Estimates for ideal, clean interfaces

With ML-r2SCAN+rVV10, we obtain for P63/mmc AlTi4N3(0001) on Pnma GdGaO3(110) (remark: this method failed a lab check: work of separation) a W$_{sep}$ of 2.91 J m⁻².
Calculations on a cubic Sc$_{3}$InN(110)/tetragonal Hf$_{2}$Si(001) junction with ML-r2SCAN+rVV10 yield a W$_{sep}$ of 2.26 J m⁻².
With ML-r2SCAN+rVV10, we obtain for Pmmn Cu3Al(100) on F-43m ZnSe(110) (remark: this method failed a lab check: work of separation) a W$_{sep}$ of 0.9 J m⁻².
With ML-r2SCAN+rVV10, we obtain for a cubic MgAu(111)/cubic TaIr$_{3}$(110) junction a W$_{sep}$ of 3.78 J m⁻².
Calculations on a tetragonal Mo$_{2}$N(001)/tetragonal CrO$_{2}$(110) junction with ML-r2SCAN+rVV10 yield a W$_{sep}$ of 2.53 J m⁻².
With ML-r2SCAN+rVV10, we obtain for a cubic HoTl(111)/cubic MgPd(110) junction a W$_{sep}$ of 2.02 J m⁻².
With ML-r2SCAN+rVV10, we obtain for a marcasite-type NiSb$_{2}$(110)/tetragonal AgLaOS(102) junction (remark: this method failed a lab check: work of separation) a W$_{sep}$ of 1.12 J m⁻².
Calculations on a tetragonal SnO$_{2}$(110)/InSe(0001) [P6$_{3}$/mmc] junction with ML-r2SCAN+rVV10 yield a W$_{sep}$ of 0.33 J m⁻².
With ML-r2SCAN+rVV10, we obtain for delafossite-type PtCoO$_{2}$(01−12) with a V(110) overlayer (remark: this method has passed no lab check, and failed one on pairs that react) a W$_{sep}$ of 4.57 J m⁻².
With ML-r2SCAN+rVV10, we obtain for a hexagonal LiPd(10-10)/monoclinic Zn$_{2}$V$_{2}$O$_{7}$(110) junction (remark: this method failed a lab check: work of separation) a W$_{sep}$ of 1.32 J m⁻².
With ML-r2SCAN+rVV10, we obtain for a hexagonal Pm(0001)/triclinic In$_{4}$Sn$_{3}$O$_{12}$(01-1) junction (remark: this method failed a lab check: work of separation) a W$_{sep}$ of 3.9 J m⁻².
Calculations on a fcc Cu(110)/orthorhombic Ca$_{2}$Ge(011) junction with ML-r2SCAN+rVV10 (remark: this method failed a lab check: work of separation) yield a W$_{sep}$ of 2.08 J m⁻².